Estimates, from a fitted model

Columns: ML-estimated volume per atom [Å³]; ML-estimated Debye temperature Θ_D [kelvin]; ML-estimated total thermal conductivity [W/(cm K)]
GaFeCo4 is 11.78 410 0.354
Pb3Mo3Ag2O16 is 13.54 248 0.0171
VZn2H2PO7 is 10.48 435 0.0206
Nb3LaSr2O11 is 13.85 429 0.0131
KH4C3SeO5 (#2) is 11.84 256 0.0156
MnGa1.1Al0.9O4 is 10.41 604 0.060
Tl3Te3Bi is 33.7 107 0.00358
Ce3NaSn4 is 29.2 202 0.0120
NiFeP4O12 is 12.07 520 0.0331
ZrO3H8SeCl6 is 16.32 211 0.0090
NaAg2Sb4BH3N is 19.46 183 0.0102
CuMgNaGeTe4 is 29.4 177 0.0095
LaP6C6H6Ag3O3 is 16.28 219 0.0191
Sr3Ta6GeN8O8 is 13.03 412 0.0244
ZrEu2KI3N2 is 27.6 180 0.0138
PbTl2Rb3SeCl11 is 31.0 138 0.00287